Output of a DFT surrogate for known or invented materials.

orthorhombic IrInZn3Hf3Li8 in Pmm2 / ML-r²SCAN / ΔEf: -0.23 eV/atom
GaSiS glass (atomic ratio Ga:Si:S = 12:13:75) / ML-r2SCAN+D3 (remark: a learned potential made the glass) / formation energy per atom: -0.37 eV/atom
LaOF in P21/c / ML-r²SCAN / electronic dielectric constant: 3.36
rhombohedral Ti8Zr5Th3C16 in R-3m / ML-r²SCAN / ΔEf: -0.73 eV/atom
tetragonal Ni15O16 in I4/mmm / ML-r2SCAN+U / ΔEf: -1.12 eV/atom
rhombohedral ordered KCa12Te6.5Se6.5 in R3 / ML-HSEsol / ΔEf: -1.95 eV/atom
I41md NbP(001) on Fd-3m Si(111), fit 3 / ML-r2SCAN+rVV10 (remark: this method failed a lab check) / W_sep: 3.68 J m-2
Pt4RhIn3 in P4/mmm / ML-r²SCAN / modulus of elasticity in shear: 54 GPa
CoAl(110) on La2SiO5(−101) (X1 oxyorthosilicate structure) / ML-r2SCAN+rVV10 with HSE06 band edges / n-type Schottky barrier: 2.70 eV
orthorhombic Cs2RbPO4 in Pna21 / ML-r²SCAN / εs: 7.9
In0.875Ga0.125As/Al0.125Ga0.875As heterojunction grown on InP(110) / ML-HSE06 + SOC (remark: this method failed a lab check) / conduction band discontinuity ΔEc (positive if higher in the second layer): 0.21 eV
BaSn0.5Ge0.5O3/Sr0.5Pb0.5HfO3 heterojunction grown on GdScO3(001) / an ML model of a dielectric-dependent hybrid + SOC (remark: this method failed a lab check) / conduction band discontinuity ΔEc (positive if higher in the second layer): 2.94 eV